Rough figures, taken from calculations and perturbed at random

monoclinic HfO2, niobium-for-hafnium substitution paired with a silicon-for-hafnium substitution by approximate HSE06 => binding energy E_b for Nb_Hf[−] + Si_Hf[−] → (Nb_Hf–Si_Hf)[2−] (positive means attraction) -0.51 eV